Estimates, from a fitted model

Columns: ML-estimated total thermal conductivity [W/(cm K)]; ML-estimated T_m [kelvins]; ML-estimated Debye temperature [kelvin]; ML-estimated linear thermal expansivity [10⁻⁶/K]; ML-estimated highest phonon frequency [cm⁻¹]
KLa(TeO4)2: 0.0230, 1476, 330, 11.7, 794
Sn0.9866Ge0.01Te: 0.0315, 1043, 201, 19.0, 43.2
BiAsS4: 0.0111, 836, 196, 15.1, 471
ZnSnSb0.32As1.68: 0.0236, 980, 270, 7.6, 246
CaS3: 0.0228, 1017, 323, 15.7, 497
monoclinic RbAlI4 (#14): 0.00444, 587, 101, 34.5, 327
Ca3Ga2P4: 0.0305, 1555, 369, 12.3, 369
GdIrZr: 0.078, 1800, 201, 8.9, 202